Approximate values: calculated results with some random noise added.

At the approximate r²SCAN+rVV10 with HSE06 band edges level, the electron barrier from InGaP2 into ScVO4 for I41/amd ScVO4(101) on P-4m2 InGaP2(112) [zincblende (110)] is about -0.67 eV.
With the approximate r²SCAN+rVV10 with HSE06 band edges functional, the electron barrier from PbClF into CoAsS for Pca21 CoAsS(010) on P4/nmm PbClF(001) works out to about -0.49 eV.
We report the approximate r²SCAN+rVV10 with HSE06 band edges electron barrier from ZnF2 into GeO2 for P3121 GeO2(10-10) on P42/mnm ZnF2(101) as -0.81 eV.
The approximate r²SCAN+rVV10 with HSE06 band edges value of the electron barrier from Sb2S3 into SrTa2O6 for the SrTa2O6 (001)/Sb2S3 (100) interface is about 1.21 eV.
Evaluating the electron barrier from Ca3BiN into BeSiN2 for Pna21 BeSiN2(010) on Pm-3m Ca3BiN(110) with approximate r²SCAN+rVV10 with HSE06 band edges gives 2.44 eV.
For the CuGaSe2 (101)/Ba2ZnN2 (110) interface, the approximate r²SCAN+rVV10 with HSE06 band edges electron barrier from Ba2ZnN2 into CuGaSe2 is about 0.44 eV.
The approximate r²SCAN+rVV10 with HSE06 band edges value of the electron barrier from MgSiN2 into SiC for the 4H SiC (11-20)/MgSiN2 (010) interface is -0.1 eV.
For the PbClF (001)/orthorhombic SrZrO3 (010) interface, the electron barrier from SrZrO3 into PbClF expected from approximate r²SCAN+rVV10 with HSE06 band edges is -2.57 eV.
Applied to the Cu2SnS3 (010)/rhombohedral LaAlO3 (10-14) interface, approximate r²SCAN+rVV10 with HSE06 band edges gives the electron barrier from LaAlO3 into Cu2SnS3 as about -2.40 eV.
System: the Ba3Nb2O8 (0001)/Zn2SnO4 (101) [spinel (111)] interface; functional: approximate r²SCAN+rVV10 with HSE06 band edges; electron barrier from Zn2SnO4 into Ba3Nb2O8: 1.9 eV.
Checked the approximate r²SCAN+rVV10 with HSE06 band edges electron barrier from BaNiO3 into Al2O3 for R-3c Al2O3(01-12) on P63/mmc BaNiO3(11-20) and got 5.27 eV.
Density functional theory with approximate r²SCAN+rVV10 with HSE06 band edges puts the electron barrier from SrZrO3 into La2SiO5 for P21/c La2SiO5(10-1) on Pm-3m SrZrO3(110) at about 1.64 eV.
